Crystal & Space group & Method & Result \\
\hline
P4O6S & P21/c & ML-r²SCAN+rVV10 & hole mass 2.5 m_e \\
Mg1 O3 V2 & P-3m1 & ML-r²SCAN & hole mass 7 m_e \\
Ag2 As2 Gd2 Ra2 S9 & Cmcm & ML-r²SCAN+rVV10 & hole mass 1.0 m_e \\
Al2 B1 O12 P3 & P6_3/m & ML-r²SCAN & hole mass 6 m_e \\
Zn3BN3 & P21/c & ML-r²SCAN, without spin-orbit coupling, averaged at 300 K, over all directions & mean hole mass 1.2 mₑ \\
Ag3In2Br9 & P63/mmc & ML-r²SCAN+rVV10 & hole mass 3.0 m_e \\
O12 Pu3 Rb2 Tl1 & C2/m & ML-r²SCAN & hole mass 5 m_e \\
AsH16Ir4C7N5O6 & P-1 & ML-r²SCAN+rVV10 & hole mass 3.0 m_e \\
Al1 Ga1 O8 Ta2 & I4_1md & ML-r²SCAN, averaged at 300 K, over all directions & mean hole mass 2.0 mₑ \\
germanium ditelluride & Pnn2 & ML-r²SCAN+rVV10 & hole mass 0.6 m_e \\
Ag1 Cl6 Rb1 Y1 & P-31c & ML-r²SCAN+rVV10 & hole mass 15 m_e \\
Ag1 F6 Na1 Pd1 & P2_1/c & ML-r²SCAN & hole mass 6 m_e \\
TlBi2F7 & P-1 & ML-r²SCAN+rVV10 & hole mass 4 m_e \\
As2 Na4 Ra1 & R-3m & ML-r²SCAN & hole mass 1.2 m_e \\
C22H14Cl2F4As6O2Zn & C2 & ML-r²SCAN+rVV10 & hole mass 8 m_e \\
Cs2 Hf2 O6 Pb1 & P2_1/c & ML-r²SCAN & hole mass 2.3 m_e \\
La3Sc2Ga3O12 & Ia-3d & ML-r²SCAN & hole mass 4 m_e \\
Zn2Ni(BF4)2F6 & R-3 & ML-r²SCAN+rVV10 & hole mass 9 m_e \\
Al2 Ca1 S6 Si1 & P1 & ML-r²SCAN & hole mass 3 m_e \\
BaC2H6 & P21/c & ML-r²SCAN+rVV10 & hole mass 2.4 m_e \\
N6 Na3 Np1 Th2 & C2/m & ML-r²SCAN & hole mass 1.8 m_e \\
palladium selenate & P4_2/m & ML-r²SCAN & hole mass 6 m_e \\
SrCd4O5 & P-1 & ML-r²SCAN & hole mass 1.7 m_e \\
In2Si2O5 & Fm-3m & ML-r²SCAN & hole mass 4 m_e \\